Estimated by a model fitted to DFT

Task: estimate the surrogate r²SCAN+rVV10 result for a MoP(10-11)/NbRu(111) stack.
Answer: interfacial work of separation 4.28 J/m²

Task: estimate the surrogate r²SCAN+rVV10 result for Pm-3m TbZn(111) on Pm-3m ScAl3(111).
Answer: interfacial work of separation 2.28 J/m²